Rough figures, taken from calculations and perturbed at random

Q: What does approximate hybrid DFT (HSE06) give for S-site P next to the Mo vacancy in 2H-molybdenum disulfide (P63/mmc) (remark: P_S–v_Mo(0) can rearrange into a lower defect; P_S–v_Mo can rearrange into a lower defect)?
A: The complex binding energy for neutral defects (isolated defects minus complex) is 2.2 eV.

Task: estimate the approximate hybrid DFT (HSE06) result for O-site C next to Hf-site Si in monoclinic hafnium oxide (P21/c).
Answer: complex binding energy for (C_O–Si_Hf)⁺² from C_O⁺² + Si_Hf⁰ (isolated defects minus complex) 3.11 eV

Q: What does approximate hybrid DFT (HSE06) give for O on the N site next to O on the N site in Si2N2O (disilicon dinitride oxide) (Cmc21) (remark: the host may rearrange around O_N–O_N(0))?
A: The complex binding energy for neutral defects (isolated defects minus complex) is 1.74 eV.

Q: What does approximate hybrid DFT (HSE06) give for Y-site Hf next to O-site N in cubic yttrium oxide?
A: The complex binding energy for (Hf_Y–N_O)⁻¹ from Hf_Y⁰ + N_O⁻¹ (isolated defects minus complex) is 0.35 eV.

Task: estimate the approximate hybrid DFT (HSE06) result for Zr-site Ge next to Zr-site La in baddeleyite (zirconia).
Answer: complex binding energy for (Ge_Zr–La_Zr)⁻¹ from Ge_Zr⁰ + La_Zr⁻¹ (isolated defects minus complex) 0.46 eV

Q: What does approximate hybrid DFT (HSE06) give for B-site C next to N-site C in BN (boron nitride) (F-43m)?
A: The complex binding energy for (C_B–C_N)⁰ from C_B⁺¹ + C_N⁻¹ (isolated defects minus complex) is 1.75 eV.

Q: What does approximate hybrid DFT (HSE06) give for Si-site Ge next to Si-site Hf in low quartz (silica)?
A: The complex binding energy for neutral defects (isolated defects minus complex) is -0.07 eV.

Task: estimate the approximate hybrid DFT (HSE06) result for Mg on Ga's site next to Sn on Ga's site in beta-Ga2O3 (C2/m).
Answer: complex binding energy for neutral defects (isolated defects minus complex) 4.14 eV

Task: estimate the approximate hybrid DFT (HSE06) result for Si-site B next to Si-site P in zinc-blende SiGe (ordered alloy) (remark: B_Si–P_Si(0) can rearrange into a lower defect; B_Si(-1) can rearrange into a lower defect; P_Si(+1) can rearrange into a lower defect).
Answer: complex binding energy for neutral defects (isolated defects minus complex) 1.03 eV

Task: estimate the approximate hybrid DFT (HSE06) result for P-site N next to In-site Sn in ZB indium phosphide.
Answer: complex binding energy for (N_P–Sn_In)⁺¹ from N_P⁰ + Sn_In⁺¹ (isolated defects minus complex) -0.4 eV

Task: estimate the approximate hybrid DFT (HSE06) result for Hf on Al's site next to Zn on Al's site in α-Al2O3 (R-3c) (remark: Hf_Al–Zn_Al(-2) is lower with its parts further apart).
Answer: complex binding energy for (Hf_Al–Zn_Al)⁻² from Hf_Al⁻¹ + Zn_Al⁻¹ (isolated defects minus complex) -0.27 eV

Task: estimate the approximate hybrid DFT (HSE06) result for Y on Hf's site next to Y on Zr's site in HfZrO4 (Pc) (an ordered alloy) (remark: the host may rearrange around Y_Hf–Y_Zr(+1); the host may rearrange around Y_Hf(+1)).
Answer: complex binding energy for (Y_Hf–Y_Zr)⁺¹ from Y_Hf⁺¹ + Y_Zr⁰ (isolated defects minus complex) 0.38 eV

Q: What does approximate hybrid DFT (HSE06) give for La-site Hf next to La-site Y in hexagonal lanthanum oxide (remark: a level of Y_La(-1) may be missing)?
A: The complex binding energy for Fermi level at the conduction band minimum (isolated defects minus complex) is 0.09 eV.

Task: estimate the approximate hybrid DFT (HSE06) result for a vacancy of S next to interstitial H in 2H-WS2 (P63/mmc).
Answer: complex binding energy for Fermi level at the conduction band minimum (isolated defects minus complex) 1.76 eV

Task: estimate the approximate hybrid DFT (HSE06) result for substitutional B next to substitutional Ge in cubic diamond (carbon).
Answer: complex binding energy for (B_C–Ge_C)⁻¹ from B_C⁻¹ + Ge_C⁰ (isolated defects minus complex) -1.23 eV

Q: What does approximate hybrid DFT (HSE06) give for O-site F next to O-site F in bixbyite scandium oxide?
A: The complex binding energy for (F_O–F_O)⁻² from F_O⁻¹ + F_O⁻¹ (isolated defects minus complex) is -0.22 eV.